Output of a DFT surrogate for known or invented materials (not calculations).

We ran ML-r2SCAN on a single Al ↔ Hf site swap in hexagonal AlHf2O3 (P63/mmc, #194) (charge: 0) and found that its energy to exchange two nearby atoms is 3.1 eV. We ran ML-r2SCAN on a single Zn ↔ Zr site swap in tetragonal Zr4ZnAl (I422, #97) (charge: 0) and found that its energy to exchange two nearby atoms is 1.4 eV. When a single Ag ↔ Zn site swap in monoclinic AgZnAsO3 (Cc, #9) (charge: 0) is calculated with ML-r2SCAN, the energy to exchange two nearby atoms is 1.3 eV. When a single C ↔ Sc site swap in rhombohedral Sc8CO4N3 (R-3m, #166) (charge: 0) is calculated with ML-r2SCAN, the energy to exchange two nearby atoms is 11.7 eV. We ran ML-r2SCAN on a single Sc ↔ Ti site swap in tetragonal Ti4ScN4 (I4/m, #87) (charge: 0) and found that its energy to exchange two nearby atoms is 0.3 eV. We ran ML-r2SCAN on Ni and Fe on each other's sites in V2NiFe5 (I4/mmm) (charge: 0) and found that its energy to exchange two nearby atoms is -0.2 eV. We ran ML-r2SCAN on Pt and Ni on each other's sites in NiPt5Zn2 (Pbam) (charge: 0) and found that its energy to exchange two nearby atoms is 0.2 eV. When a single Zn ↔ S site swap in orthorhombic ZnMnAlS4 (Imma, #74) (charge: 0) is calculated with ML-r2SCAN, the energy to exchange two nearby atoms is 2.9 eV. When a single Sr ↔ Mg site swap in trigonal Mg3Sr2 (P-3m1, #164) (charge: 0) is calculated with ML-r2SCAN+rVV10, the energy to exchange two nearby atoms is 0.9 eV. When a single Bi ↔ Sb site swap in tetragonal NaSbBi2 (I-42d, #122) (charge: 0) is calculated with ML-r2SCAN+rVV10, the energy to exchange two nearby atoms is -0.1 eV. When a single O ↔ K site swap in monoclinic K4(O2)3 (Cc, #9) (charge: 0) is calculated with ML-r2SCAN, the energy to exchange two nearby atoms is 2.3 eV. We ran ML-r2SCAN on V and Cr on each other's sites in CrVO4 (C2/m) (charge: 0) and found that its energy to exchange two nearby atoms is 1.4 eV.